ordered SnSe0.5S0.5 (Pmc21), nitrogen incorporated on the selenium sublattice (NSe)
functional: ML-HSE06
remark: further charges may be stable
(0/1−) CTL above the VBM: 0.0 eV

Ga8GeAs6Te (F-43m), tellurium self-interstitial (Te_i)
functional: ML-r2SCAN with HSE06 band edges
remark: further charges may be stable
(0/1−) CTL above the VBM: 1.0 eV

CdZn4Te4Se (Imm2), nitrogen incorporated on the selenium sublattice (NSe)
functional: ML-r2SCAN+rVV10 with HSE06 band edges
remark: further charges may be stable
(0/1−) CTL above the VBM: 0.0 eV

BaGeF6 (R-3), Fe on Ba's site
functional: ML-r2SCAN with HSE06 band edges
remark: further charges may be stable
(0/1−) CTL above the VBM: 6.7 eV

MgCr2S4 (Pnma), Mg on Cr's site
functional: ML-r2SCAN with HSE06 band edges
remark: further charges may be stable
(0/1−) CTL above the VBM: 0.5 eV

wurtzite boron antimonide, antisite antimony on the boron sublattice (SbB)
functional: ML-r2SCAN with HSE06 band edges
remark: further charges may be stable
(0/1−) CTL above the VBM: 1.1 eV

Ba7Zr(BO3)6 (R-3), erbium incorporated on the zirconium sublattice (ErZr)
functional: ML-r2SCAN with HSE06 band edges
remark: further charges may be stable; 4f levels left out
(0/1−) CTL above the VBM: 1.2 eV

phosphorus (Cmce), substitutional carbon impurity (CP)
functional: ML-r2SCAN+rVV10 with HSE06 band edges
remark: further charges may be stable
(0/1−) CTL above the VBM: 0.0 eV

CuGePS2 (P-1), interstitial S
functional: ML-HSE06
remark: further charges may be stable
(0/1−) CTL above the VBM: 1.3 eV

Ca2ZrO4 (Pbam), copper incorporated on the calcium sublattice (CuCa)
functional: ML-r2SCAN with HSE06 band edges
remark: further charges may be stable
(0/1−) CTL above the VBM: 2.9 eV

Ga2O3 (R-3c), N on O's site
functional: ML-r2SCAN with HSE06 band edges
remark: further charges may be stable
(0/1−) CTL above the VBM: 2.3 eV

BaHf4(PO4)6 (R-3), fluorine incorporated on the oxygen sublattice (FO)
functional: ML-r2SCAN with HSE06 band edges
remark: further charges may be stable
(0/1−) CTL above the VBM: 4.7 eV

caesium tetrafluoroborate (Pnma), fluorine self-interstitial (F_i)
functional: ML-HSE06
remark: further charges may be stable
(0/1−) CTL above the VBM: 3.2 eV

CsPrS2 (R-3m), S on Pr's site
functional: ML-r2SCAN with HSE06 band edges
remark: further charges may be stable; 4f levels left out
(0/1−) CTL above the VBM: 1.5 eV

GeSi2O6 (C2/c), aluminum incorporated on the germanium sublattice (AlGe)
functional: ML-r2SCAN with HSE06 band edges
remark: further charges may be stable
(0/1−) CTL above the VBM: 2.4 eV

ordered Ga0.25Al0.75N (P-43m), zinc incorporated on the aluminum sublattice (ZnAl)
functional: ML-HSE06
remark: further charges may be stable
(0/1−) CTL above the VBM: 0.9 eV

SrCu2O2 (I41/amd), lithium incorporated on the strontium sublattice (LiSr)
functional: ML-HSE06
remark: further charges may be stable
(0/1−) CTL above the VBM: 0.1 eV

AcSF (R-3m), fluorine vacancy defect (VF)
functional: ML-HSE06
remark: further charges may be stable
(0/1−) CTL above the VBM: 3.7 eV

silver thioarsenate (Pmn21), carbon incorporated on the arsenic sublattice (CAs)
functional: ML-r2SCAN with HSE06 band edges
remark: further charges may be stable
(0/1−) CTL above the VBM: 0.4 eV

MgGa2SiAs4 (I-42m), aluminum incorporated on the silicon sublattice (AlSi)
functional: ML-r2SCAN with HSE06 band edges
remark: further charges may be stable
(0/1−) CTL above the VBM: 0.0 eV

Sr9Rh2Zn4O14 (C2/m), antisite zinc on the strontium sublattice (ZnSr)
functional: ML-r2SCAN with HSE06 band edges
remark: further charges may be stable
(0/1−) CTL above the VBM: 2.1 eV

Nb2Se9 (P-1), C on Se's site
functional: ML-DD-RSH-CAM
remark: further charges may be stable
(0/1−) CTL above the VBM: 1.2 eV

SiS2 (Fdd2), P on Si's site
functional: ML-r2SCAN+rVV10 with HSE06 band edges
remark: further charges may be stable
(0/1−) CTL above the VBM: 2.5 eV

barium fluoride (Pnma), sulfur incorporated on the fluorine sublattice (SF)
functional: ML-r2SCAN with HSE06 band edges
remark: further charges may be stable
(0/1−) CTL above the VBM: 4.3 eV

Ca2GaSbN4 (Pmn21), silicon incorporated on the nitrogen sublattice (SiN)
functional: ML-HSE06
remark: further charges may be stable
(0/1−) CTL above the VBM: 1.8 eV

SrNdGaO4 (P212121), carbon incorporated on the oxygen sublattice (CO)
functional: ML-r2SCAN with HSE06 band edges
remark: further charges may be stable; 4f levels left out
(0/1−) CTL above the VBM: 3.2 eV

La2Cu2O2TeS (P4mm), P on S's site
functional: ML-r2SCAN with HSE06 band edges
remark: further charges may be stable
(0/1−) CTL above the VBM: 0.3 eV

AgZn3InS5 (P1), nitrogen incorporated on the sulfur sublattice (NS)
functional: ML-r2SCAN with HSE06 band edges
remark: further charges may be stable
(0/1−) CTL above the VBM: 0.4 eV

Li2MgCl4 (Cmmm), interstitial Cl
functional: ML-HSE06
remark: further charges may be stable
(0/1−) CTL above the VBM: 3.0 eV

CaSbS2I (C2/m), O on I's site
functional: ML-r2SCAN+rVV10 with HSE06 band edges
remark: further charges may be stable
(0/1−) CTL above the VBM: 0.3 eV

Ba2Ge5N8 (P-62m), C on N's site
functional: ML-HSE06
remark: further charges may be stable
(0/1−) CTL above the VBM: 1.4 eV

In4As3P (P-43m), interstitial P
functional: ML-r2SCAN with HSE06 band edges
remark: further charges may be stable
(0/1−) CTL above the VBM: 0.8 eV